# A fitted model's guesses for materials that may not exist

| Crystal | Space group | System | Theory | Remark | Result |
|---|---|---|---|---|---|
| V3AuC2 | C2/m, #12 | - | ML-DFT (PBEsol) | - | elastic shear modulus 97 GPa |
| monolayer BiOI on Sc(0001) | - | - | ML-r2SCAN+rVV10 | - | unrelaxed work of separation W_sep 1.22 J m⁻² |
| SmReCo | Imma, #74 | (301) surface | ML-r2SCAN meta-GGA | - | surface formation energy 1.83 J m⁻² |
| PtRh in contact with hafnium oxide | - | - | ML-r2SCAN meta-GGA | a learned potential made the glass; this method failed a lab check | Φ_m,eff 4.94 eV |
| gadolinium monosilicide/AlGaN2(0001) | - | - | ML-r2SCAN with HSE06 band edges | this method failed a lab check; 4f levels left out | Schottky barrier to the conduction band 0.75 eV |
| amorphous SiO2/HfO2 gate stack with 50% La–50% W oxide dipole layer | - | - | ML-r2SCAN meta-GGA | a learned potential made the glass; this method failed a lab check; the HfO2 is largely crystalline | threshold-voltage change (ΔV_TH) -0.418 V |
| NiGe on β-Ga2O3(010) | - | - | ML-r2SCAN meta-GGA | - | interfacial energy 1.74 J m⁻² |
| amorphous Ti46P30Si24 oxide | - | - | ML-r2SCAN+rVV10 | a learned potential made the glass | material density 2.89 g/cm3 |
| cubic lithium iodide (110) on cubic boron arsenide (110) | - | - | ML-r2SCAN+rVV10 with HSE06 band edges | - | valence band offset ΔE_v (positive if lower in BAs) -1.99 eV |
| NbPtSi/InAlAs2(110) | - | - | ML-r2SCAN meta-GGA | - | interfacial energy 1.22 J m⁻² |
| Ti-terminated tetragonal perovskite-type lead titanate (100)/tantalum(110) interface | - | - | ML-r2SCAN+rVV10 with HSE06 band edges | - | Schottky barrier to the conduction band 0.29 eV |
| Ba2Rh5As4 | Fmmm, #69 | Va_Ba (q = 0), in the barium-rich limit | ML-r2SCAN meta-GGA | - | formation energy E_f 3.29 eV |